Neural-network predictions for real and hypothetical materials (not first-principles results)

Sr<sub>2</sub>Ni<sub>2</sub>K (I4/mmm); ML-r2SCAN; interband ε2 (5 eV) 1.57
Y2Pd9Pt (P4/mmm); ML-r2SCAN; interband ε2 (5 eV) 7.91
Pd<sub>3</sub>AlHf<sub>4</sub> (Pmm2); ML-r2SCAN; interband ε2 (5 eV) 9.7
InAgPdCu (F-43m); ML-r2SCAN; interband ε2 (5 eV) 5.43
Cd<sub>4</sub>RbSb<sub>3</sub> (R-3m); ML-r2SCAN+rVV10; interband ε2 (5 eV) 6.70
SnZn<sub>2</sub>Fe<sub>4</sub>Ge (P4/mmm); ML-r2SCAN; interband ε2 (5 eV) 10.7
PdCo (Pm-3m); ML-r2SCAN; interband ε2 (5 eV) 5.18
Al<sub>2</sub>VGe<sub>6</sub>Pt<sub>3</sub> (I4<sub>1</sub>/a); ML-r2SCAN; interband ε2 (5 eV) 11.2